Machine-learning estimates, not calculations

- cubic CoSi (100) on a hexagonal Co (10-11) substrate: surrogate r2SCAN+rVV10 work of separation 4.1 J m-2
- R-3m PtTe(0001) on Fm-3m PbTe(111): surrogate r2SCAN+rVV10 (remark: this method failed a lab check: work of separation) work of separation 0.4 J m-2
- Cmcm LaRh(010) on R3m KBrO3(11-20): surrogate r2SCAN+rVV10 (remark: this method failed a lab check: work of separation) work of separation 1.8 J m-2
- orthorhombic CaAg (001) on an orthorhombic HfSi2 (010) substrate: surrogate r2SCAN+rVV10 work of separation 2.1 J m-2